A fitted model's guesses.

Calculations on the (001) surface of KAuSnO4 (space group P4122) with ML-r²SCAN yield an E_vac − E_VBM of 3.58 eV.
With an ML model of a dielectric-dependent hybrid + spin-orbit coupling, we obtain for the PbHfO3–BaxCa1−xTiO3 (x = 0.5) heterointerface (substrate: NaTaO3(001)) (remark: this method failed a lab check) an Ec(second layer) - Ec(first layer) of -0.28 eV.